Machine-learning estimates, not calculations

compound & functional & remark & ideal work of separation (W$_{sep}$) [J/m^2] \\
\hline
CoGe$_{2}$(110)/PdCoO$_{2}$(01-12) interface & ML-estimated r²SCAN+rVV10 & - & 2.43 \\
Nb$_{5}$B$_{6}$(010)/SiC$_{2}$N$_{4}$(110) interface & ML-estimated r²SCAN+rVV10 & this method failed a lab check: work of separation & 2.07 \\
BaSiN$_{2}$(010)/Cu$_{3}$NbSe$_{4}$(110) interface & ML-estimated r²SCAN+rVV10 & - & 0.99 \\
TbMg(110)/CuScO$_{2}$(11-20) interface & ML-estimated r²SCAN+rVV10 & this method failed a lab check: work of separation & 1.96 \\
Co$_{2}$MnGe(111)/LaPb$_{3}$(100) interface & ML-estimated r²SCAN+rVV10 & - & 2.66 \\
ScSi(001)/PtS(110) interface & ML-estimated r²SCAN+rVV10 & this method failed a lab check: work of separation & 3.24 \\
NdB$_{3}$O$_{6}$(10-1)/tetragonal HfO$_{2}$(001) interface & ML-estimated r²SCAN+rVV10 & - & 1.4 \\
I4/mmm SrGa4(101) on I41/amd YSi2(001) & ML-estimated r²SCAN+rVV10 & - & 1.68 \\
HfMo$_{2}$(110)/Cu$_{3}$NbS$_{4}$(100) interface & ML-estimated r²SCAN+rVV10 & this method failed a lab check: work of separation & 2.85 \\
Fe$_{2}$B(101)/Rb$_{2}$Se$_{3}$(110) interface & ML-estimated r²SCAN+rVV10 & this method failed a lab check: work of separation & 1.03 \\
GdSb(100)/LuNbO$_{4}$(110) interface & ML-estimated r²SCAN+rVV10 & this method failed a lab check: work of separation & 1.19 \\
CuAlTe$_{2}$(110)/rhombohedral GeTe(11-20) interface & ML-estimated r²SCAN+rVV10 & - & 0.75 \\
V$_{3}$B$_{2}$(201)/Ni(110) interface & ML-estimated r²SCAN+rVV10 & - & 4.7 \\
PtAs$_{2}$(100)/AgIn$_{5}$Se$_{8}$(001) interface & ML-estimated r²SCAN+rVV10 & - & 0.61 \\
ScB$_{2}$(10-11)/BaAgP(0001) interface & ML-estimated r²SCAN+rVV10 & this method failed a lab check: work of separation & 0.77 \\
tetragonal YSi$_{2}$(001)/CuPN$_{2}$(101) interface & ML-estimated r²SCAN+rVV10 & this method failed a lab check: work of separation & 2.48 \\
I-4 ZnIn2Se4(100) on I41/a BaMoO4(001) & ML-estimated r²SCAN+rVV10 & - & 0.22 \\
Cmcm BaPdS2(110) on P63/m Si3N4(11-20) & ML-estimated r²SCAN+rVV10 & - & 1.3 \\
MgPd(111)/Ta$_{5}$N$_{6}$(0001) interface & ML-estimated r²SCAN+rVV10 & - & 2.65 \\
Hf$_{3}$Ge$_{2}$(110)/InF$_{3}$(10-14) interface & ML-estimated r²SCAN+rVV10 & this method failed a lab check: work of separation & 3.26 \\
NiSi(001)/BaPbO$_{3}$(121) interface & ML-estimated r²SCAN+rVV10 & this method failed a lab check: work of separation & 3.21 \\
Sr$_{2}$PdO$_{3}$(001)/AlP(110) interface & ML-estimated r²SCAN+rVV10 & - & 1.01 \\
Cs$_{2}$O(0001)/KLaTe$_{2}$(0001) interface & ML-estimated r²SCAN+rVV10 & - & 0.2 \\
Na(111)/SiC(111)A [F-43m] interface & ML-estimated r²SCAN+rVV10 & this method failed a lab check: work of separation & 1.48 \\